Compound, Symmetry, Method, Result
Rh1 Sr1, "P6_3/mmc, No. 194", ML-r2SCAN meta-GGA, plasma frequency 4.15 eV
Mg12Sc3Zn18In5, Amm2, ML-r2SCAN meta-GGA, plasma frequency 4.00 eV
Au2 Ba2 Ca1 Mg3 Rh1 Te9, "Pm, No. 6", ML-r2SCAN+rVV10, plasma frequency 1.63 eV
perovskite LiNiH3, -, "ML-r2SCAN, from the Fermi surface", mean plasma frequency 6.39 eV
Al8Zn4Ni9, Pnma, ML-r2SCAN meta-GGA, plasma frequency 3.94 eV
In1 Mg1 Sb2, "I-42d, No. 122", ML-r2SCAN+rVV10, plasma frequency 3.30 eV
Ge2 Ir2 La1, "P4/nmm, No. 129", ML-r2SCAN meta-GGA, plasma frequency 3.77 eV
Ni3 Ti2 Zr3, "P6_3/mcm, No. 193", ML-r2SCAN meta-GGA, plasma frequency 2.35 eV
Co2 Ru1 Sc6, "Immm, No. 71", ML-r2SCAN meta-GGA, plasma frequency 1.54 eV
Ge1 Te4 Y1, "Cmc2_1, No. 36", ML-r2SCAN+rVV10, plasma frequency 2.37 eV
LaRuPtGe2, I-4m2, ML-r2SCAN meta-GGA, plasma frequency 3.77 eV
Pt7 Sc4 Te6, "Im-3m, No. 229", ML-r2SCAN meta-GGA, plasma frequency 1.89 eV
Ca1 Ga3 Sr1, "Cmcm, No. 63", ML-r2SCAN meta-GGA, plasma frequency 3.17 eV
PaNbSi4W3, P2/m, ML-r2SCAN meta-GGA, plasma frequency 3.19 eV
Ga2 La6 Nb1, "P-62m, No. 189", ML-r2SCAN meta-GGA, plasma frequency 2.09 eV
As1 Co1 P1, "Pmn2_1, No. 31", ML-r2SCAN meta-GGA, plasma frequency 3.19 eV
Co1 Ni2 Sn4, "R-3m, No. 166", ML-r2SCAN meta-GGA, plasma frequency 4.39 eV
Au3 Ni2 Pd3, "P-62m, No. 189", ML-r2SCAN meta-GGA, plasma frequency 4.81 eV
LaPa2Se6, Immm, ML-r2SCAN meta-GGA, plasma frequency 1.38 eV
Cu1 Fe9 Ge1 La1, "I4mm, No. 107", ML-r2SCAN meta-GGA, plasma frequency 3.33 eV
As1 Ni8 Pt2, "C2/m, No. 12", ML-r2SCAN meta-GGA, plasma frequency 3.73 eV
La3Au7Ge4, P-1, ML-r2SCAN meta-GGA, plasma frequency 2.74 eV
Fe3 Ni4 Ti4, "Immm, No. 71", ML-r2SCAN meta-GGA, plasma frequency 3.16 eV
Al1 Ge1 Pd28 Zn2, "P4/mmm, No. 123", ML-r2SCAN meta-GGA, plasma frequency 4.33 eV
Cu6 Ni2 Sb5 Sn4, "P-3m1, No. 164", ML-r2SCAN meta-GGA, plasma frequency 5.05 eV
V6SnSb, Pm-3, ML-r2SCAN meta-GGA, plasma frequency 2.19 eV
ScTiMn9Mo, R-3m, ML-r2SCAN meta-GGA, plasma frequency 1.44 eV
Ag12 B1 Ca2 Pt3, "P2_1/m, No. 11", ML-r2SCAN meta-GGA, plasma frequency 4.30 eV
Co1 Pt3 Y4, "Pm, No. 6", ML-r2SCAN meta-GGA, plasma frequency 2.64 eV
Bi3 Cu9 P2 Sn6 Sr1, "P4/mmm, No. 123", ML-r2SCAN meta-GGA, plasma frequency 4.65 eV
Cu2 Pt1 Sr5, "C2/c, No. 15", ML-r2SCAN meta-GGA, plasma frequency 2.10 eV
Ca1 Ir2 Si2, "I4/mmm, No. 139", ML-r2SCAN meta-GGA, plasma frequency 4.56 eV